hexagonal MoTe<sub>2</sub> (0001) with a trigonal CaMg<sub>2</sub>As<sub>2</sub> (10-11) overlayer was studied in ML-r2SCAN+rVV10 (remark: this method failed a lab check), where its work of separation per unit area equals 0.4 J/m².

Within ML-DFT-PBEsol, Ir<sub>2</sub>Rh<sub>3</sub> (space group #139) is found to have a bulk resistivity at room temperature of 6 uOhm cm.

Within ML-DFT (r2SCAN), the (110) surface of Zn5O4F2 (space group Cm) is found to have a surface energy γ of 0.8 J/m².

Hf-Si-P-La-O glass (cation ratio Hf:Si:P:La = 54:26:12:8) was studied in ML-r2SCAN+rVV10 (remark: a learned potential made the glass), where its density equals 6.3 g/cc.